Values estimated by a neural network for known or invented materials:

formula	symmetry	system	theory	result
Sr3MgGa8Sn2	P-1	-	ML-r2SCAN	density ρ 5.39 g/cm3
Te2Ni3NbSi4	P-4m2	-	ML-r2SCAN	wavelength of the reflectance dip 531 nm
Mg6PtAu2	P-62m	-	ML-r2SCAN	atomic volume 18.8 Å^3/atom
Cu2PdF8	P-3	-	ML-r2SCAN with spin–orbit coupling	r2SCAN+SOC band gap 0.96 eV
MgSiWO6	P-31c	-	ML-r2SCAN	clamped-ion polarisability 11.3 Å³ per formula unit
YIr2Zn2B	P4/mmm	-	ML-r2SCAN	universal anisotropy index A^U 0.61
Nb4CuAlC2	P-6m2	-	ML-r2SCAN	interband imaginary permittivity ε″ at 3 eV 17.7
MgFe12Si4Sn3Pd4	Immm	-	ML-r2SCAN	spin polarisation of the current 58 %
Sn3Zn4Ga4	Immm	-	ML-r2SCAN	wavelength of the reflectance dip 556 nm
CsPdP2S7	P2_1	-	ML-r2SCAN shifted to the HSE06 gap	double refraction at long wavelengths 0.43
ScFe3Zn2	Cmmm	-	ML-r2SCAN	ρλ product along the best axis 10.5 ×10⁻¹⁶ Ω m²
SrSbCl7	P-1	-	ML-r2SCAN	speed of sound (longitudinal) 2.79 km/s
PbFCl-type SrIF	-	-	ML-r2SCAN+rVV10 shifted to the HSE06 gap	refractive index for 589 nm light polarised normal to the c axis 1.94
In4Mn3	P6_3/m	-	ML-r2SCAN	interband imaginary permittivity ε″ at 3 eV 12.9
Sc8In3Ga5Cu2	P4_2/m	-	ML-r2SCAN	400–700 nm absorption cross section per volume of a sphere in water in the small-particle limit 15.9 μm²/μm³
CdGe5SNH5Cl2	C2/c	-	ML-r2SCAN and r2SCAN+rVV10	clamped-ion polarisability 34.0 Å³ per formula unit
Ca2NiTeO6	Fm-3m	(110) facet	ML-r2SCAN+U	estimated surface band gap 2.29 eV
SO	P2_12_12_1	-	ML-r2SCAN+rVV10	hole effective mass along c 3.9 m_0
LaErO3	Pnma	-	ML-r2SCAN+U and HSE06	Δn 0.051
AlInP2(001) [P-4m2] [zincblende (100)]/SrBiO3(011) [P2_1/c]	-	-	ML-r2SCAN+rVV10	shortest interatomic distance across the interface 1.99 angstrom
Ag2CdSnSeS3	Cm	-	ML-r2SCAN+rVV10	first moment of the normalized phonon density of states 156 1/cm
RbRuO4(O2)Cl	P-1	-	ML-r2SCAN	FM stabilisation energy against the most favourable competing order -6 meV per magnetic atom
RbV3O6(TeO3)2	P-1	-	ML-r2SCAN with spin–orbit coupling	spin-splitting parameter α of the valence band 0.0000 eV Å
CaZnSnAs2	Cmc2_1	-	ML-r2SCAN	hole effective mass along c 0.45 m_0